These calculated values have been blurred a little, so none is exact

At the approximate HSE06 level, a single Zn atom replacing Al and the Ti_Al substitutional defect side by side in wurtzite AlN (remark: at or just beyond a band edge in HSE06) shows a transition level below conduction band (-1/-2) of -0.1 eV.
At the approximate HSE06 level, a single Y atom replacing La as a nearest neighbour of the La vacancy in hexagonal La2O3 (remark: the host may rearrange around Y_La–v_La(0); the host may rearrange around Y_La–v_La(-1)) shows a transition level below conduction band (0/-1) of 4.46 eV.
At the approximate HSE06 level, the N_O-V_Cu pair in cuprite Cu2O shows a 0/-1 thermodynamic level below the CBM of 2 eV.
At the approximate HSE06 level, an empty O lattice site and one Li atom in place of a host Be atom side by side in wurtzite BeO shows a ε(+1/0) measured down from the conduction band edge of 5.03 eV.
According to approximate HSE06, the N_O-Zr_Al pair in corundum (Al2O3) has a 0/-1 thermodynamic level below the CBM of 1 eV.
According to approximate HSE06, W substituting for Hf in ferroelectric orthorhombic HfO2 (remark: some electrons of W_Hf(-4) may be the host's own) has a -3/-4 level below the conduction band minimum of 0.57 eV.
At the approximate HSE06 level, Si on Hf's site next to a vacancy of Zr in Hf0.5Zr0.5O2 in hafnia's polar orthorhombic form, with Hf and Zr in alternate (001) planes (remark: Si_Hf–v_Zr(0) can rearrange into a lower defect; the host may rearrange around Si_Hf–v_Zr(0); the host may rearrange around Si_Hf–v_Zr(-1); Si_Hf–v_Zr can rearrange into a lower defect) shows a CBM-referenced depth of ε(0/-1) of 3.73 eV.
At the approximate HSE06 level, a vacant nitrogen site in c-BN (remark: v_N can rearrange into a lower defect) shows a transition level below conduction band (0/-1) of 1.32 eV.